Neural-network predictions for real and hypothetical materials

With ML-HSE06, we obtain for Nd₉Ta₃Sn₁₁Pb₅O₅₀ (C2) an electronic permittivity of 4.54.
With ML-r2SCAN, we obtain for BeZn₆GeS₉ (C2/c) an electronic permittivity by r2SCAN of 5.65.
With ML-r2SCAN, we obtain for Cs₅WO₄N (Cmc2₁) an electronic permittivity of 3.29.
With ML-r2SCANh, we obtain for In₃Ge₃ReSi₂O₉ (R3m) an electronic permittivity of 5.34.
With ML-HSE06, we obtain for AlInGaAsP₂ (P-1) an electronic permittivity of 8.9.
Calculations on Be10Te2Se7O (I-4m2) with ML-r2SCAN yield an electronic permittivity by r2SCAN of 5.71.
With ML-r2SCAN, we obtain for Lu₃InS₆ (Cmc2₁) an electronic permittivity of 6.23.
Calculations on KLuBeS₃ (Cmcm) with ML-r2SCAN yield an electronic permittivity of 4.37.
With ML-r2SCAN, we obtain for Sr₄Cd₆Te₅O₅ (I-42d) an electronic permittivity of 6.18.
Calculations on Tc₂BCI₇Cl₇ (C2/m) with ML-r2SCAN yield an electronic permittivity by r2SCAN of 4.66.
Calculations on K₂V₄O₁₀(WO₃) (P1) with ML-HSE06, on the structure from HSEsol yield an electronic permittivity in HSE06 of 3.65.
With ML-r2SCAN+U+rVV10 and HSE06, we obtain for C4H6ZnO6 (P21/c) an electronic permittivity of 2.62.
With ML-r2SCANh, we obtain for Zn₂InAlS₅ (P31m) an electronic permittivity of 5.35.
Calculations on Na₅SbTe₂W₁₃Se₁₃S₁₇ (Pm) with ML-r2SCAN yield an electronic permittivity by r2SCAN of 9.4.
Calculations on Sc₃InSn₄Se₁₂ (R-3) with ML-r2SCAN yield an electronic permittivity by r2SCAN of 9.5.
Calculations on Th₂O₂(O₂) (P3₁21) with ML-r2SCAN yield an electronic permittivity by r2SCAN of 4.52.
Calculations on PS3 (P-1) with ML-HSE06 yield an electronic permittivity of 4.52.
With ML-HSE06, we obtain for C₂H₆ON₂ (P2₁/c) an electronic permittivity of 2.41.
Calculations on Na6MgBr8 (Fm-3m) with ML-HSE06 yield an electronic permittivity of 2.72.
With ML-r2SCAN, we obtain for Rb₁₁AgAl₄F₂₄ (R3) an electronic permittivity of 2.02.
With ML-r2SCAN, we obtain for Cs₂RbSc₉O₁₅ (P4₂/mbc) an electronic permittivity by r2SCAN of 3.69.
With ML-HSE06, we obtain for La₂BeGa₂O₇ (P-42₁m) an electronic permittivity of 3.49.
With ML-HSE06, on the structure from r2SCAN+rVV10, we obtain for ZnAg₃Bi₃C₆Se₁₉ (R-3) an electronic permittivity in HSE06 of 8.1.
Calculations on KFe7O4F8 (P21/c) with ML-HSE06, on the structure from r2SCAN+U yield an electronic permittivity of 3.24.